crystal  space group  method  sound velocity v_T (shear mode) [km s⁻¹]
CaNb3O8  Cm, no. 8  ML-DFT-r2SCAN  3.01
LaIrPd2  Cmcm  ML-DFT-r2SCAN  1.91
HgGaAsS  Pmn2_1, no. 31  ML-r²SCAN+rVV10  2.07
Ga2AgPd  P4/mmm, no. 123  ML-DFT-r2SCAN  1.48
Sr2NiIr4Ge3  P-4m2, no. 115  ML-DFT-r2SCAN  2.24
Ba3ZnON2  P4/mmm, no. 123  ML-DFT-r2SCAN  2.28
Y5Hf2Mn8Bi3C3N4  P4mm, no. 99  ML-DFT-r2SCAN  2.80
SrPt2SnSb  P4/nmm  ML-DFT-r2SCAN  1.52